These calculated values have been blurred a little, so none is exact

* baddeleyite-type HfO2, Si_Hf-Zr_Hf complex: approximate HSE06 stabilization energy of the pair in Si_Hf(0) + Zr_Hf(0) → Si_Hf–Zr_Hf(0) 0.04 eV
* Hf0.5Zr0.5O2 in hafnia's polar orthorhombic form, with Hf and Zr in alternate (001) planes, C on O's site next to Y on Zr's site: approximate HSE06 binding energy of the pair in charge state -1 -0.17 eV
* w-AlN, Ge_Al substitution paired with interstitial N: approximate HSE06 binding energy (positive if they attract) (Ge_Al(+1) + N_i(0) → Ge_Al–N_i(+1)) -0.09 eV
* 4H-SiC, boron substituting for carbon next to silicon on the carbon site: approximate HSE06 binding energy of the pair in charge state 0 0.87 eV